ML-r²SCAN predicts that largely disordered Sr3Nb on amorphous ZrO2 with 2 O/nm² between them (remark: a learned potential made the glass; this method failed a lab check) has an effective gate work function φm,eff of 3.46 eV.
ML-r²SCAN gives the Mn₃Mo/amorphous SiO₂ interface (remark: a learned potential made the glass; this method failed a lab check) an effective gate work function φm,eff of 4.15 eV.
ML-r²SCAN predicts that the AgIn/amorphous ZrO₂ interface (remark: a learned potential made the glass; this method failed a lab check) has an effective gate work function φm,eff of 3.98 eV.
ML-r²SCAN predicts that the crystalline VW/amorphous Al₂O₃ interface (remark: a learned potential made the glass; this method failed a lab check) has an effective gate work function φm,eff of 4.23 eV.
ML-r²SCAN gives In3Zr on amorphous SiO2 (remark: a learned potential made the glass; this method failed a lab check) an effective gate work function φm,eff of 4.13 eV.
ML-r²SCAN predicts that the Mo₃Cu/amorphous Al₂O₃ interface (remark: a learned potential made the glass; this method failed a lab check) has an effective gate work function φm,eff of 4.01 eV.
ML-r²SCAN gives the W₃Cu/amorphous Al₂O₃ interface (remark: a learned potential made the glass; this method failed a lab check) an effective gate work function φm,eff of 4.07 eV.
ML-r²SCAN predicts that the crystalline Ag₃Co/amorphous HfO₂ interface (remark: a learned potential made the glass; this method failed a lab check) has an effective gate work function φm,eff of 4.36 eV.
ML-r²SCAN gives the crystalline W₃ScN₄/amorphous SiO₂ interface (remark: a learned potential made the glass; this method failed a lab check) an effective gate work function φm,eff of 4.27 eV.
ML-r²SCAN gives the Cu₃Au/amorphous Al₂O₃ interface (remark: a learned potential made the glass; this method failed a lab check) an effective gate work function φm,eff of 4.38 eV.
ML-r²SCAN predicts that the CoZr/amorphous HfSiO₄ interface (remark: a learned potential made the glass; this method failed a lab check) has an effective gate work function φm,eff of 3.87 eV.
ML-r²SCAN gives the crystalline Ta₃Zn/amorphous Al₂O₃ interface, interfacial oxygen 2 nm⁻² (remark: a learned potential made the glass; this method failed a lab check) an effective gate work function φm,eff of 3.95 eV.
ML-r²SCAN gives the crystalline W₃Zr/amorphous HfO₂ interface (remark: a learned potential made the glass; this method failed a lab check) an effective gate work function φm,eff of 3.72 eV.
ML-r²SCAN gives the InMg/amorphous ZrO₂ interface (remark: a learned potential made the glass; this method failed a lab check) an effective gate work function φm,eff of 3.54 eV.
ML-r²SCAN predicts that the Cd₃Mo/amorphous HfO₂ interface, interfacial oxygen 4.5 nm⁻² (remark: a learned potential made the glass; this method failed a lab check) has an effective gate work function φm,eff of 4.59 eV.
ML-r²SCAN predicts that the TaY/amorphous HfO₂ interface, interfacial oxygen 2 nm⁻² (remark: a learned potential made the glass; this method failed a lab check) has an effective gate work function φm,eff of 3.34 eV.